Estimated by a model fitted to DFT

hexagonal WN(10-10) with a hexagonal YCu5(10-10) overlayer
functional: ML-r2SCAN+rVV10
work of interfacial separation: 2.73 J/m2

orthorhombic Na3AgO2(110) with a cubic YPd3(110) overlayer
functional: ML-r2SCAN+rVV10
remark: this method failed a lab check: work of separation
work of interfacial separation: 1.58 J/m2

P4/nmm SrTiN2(001) on Fm-3m NaCl(100)
functional: ML-r2SCAN+rVV10
work of interfacial separation: 0.91 J/m2

trigonal CaCd2P2(0001) with a cubic LuRh2(100) overlayer
functional: ML-r2SCAN+rVV10
remark: this method failed a lab check: work of separation
work of interfacial separation: 2.49 J/m2

tetragonal AgAuF4(112) with a Heusler Co2FeSi(111) overlayer
functional: ML-r2SCAN+rVV10
remark: this method failed a lab check: work of separation
work of interfacial separation: 2.95 J/m2

trigonal GeO2(10-10) with a CaCu5-type YCo5(10-10) overlayer
functional: ML-r2SCAN+rVV10
remark: this method failed a lab check: work of separation
work of interfacial separation: 3.42 J/m2

rhombohedral ZnPtF6(01-12) with an orthorhombic FeB(001) overlayer
functional: ML-r2SCAN+rVV10
remark: this method failed a lab check: work of separation
work of interfacial separation: 1.67 J/m2

antifluorite Na2O(111) with a fcc Au(110) overlayer
functional: ML-r2SCAN+rVV10
remark: this method failed a lab check: work of separation
work of interfacial separation: 0.79 J/m2

monoclinic Pt3Si(11-1) with a rhombohedral B13C2(0001) overlayer
functional: ML-r2SCAN+rVV10
work of interfacial separation: 4.43 J/m2

C15 ZrW2(110) with a tetragonal Mo3B2(110) overlayer
functional: ML-r2SCAN+rVV10
work of interfacial separation: 6.12 J/m2

orthorhombic Sr3P4(110) with a tetragonal Sr2Nb5O9(001) overlayer
functional: ML-r2SCAN+rVV10
remark: this method failed a lab check: work of separation
work of interfacial separation: 1.07 J/m2

rhombohedral MoB2(01-12) with an orthorhombic BaAg2(011) overlayer
functional: ML-r2SCAN+rVV10
work of interfacial separation: 1.91 J/m2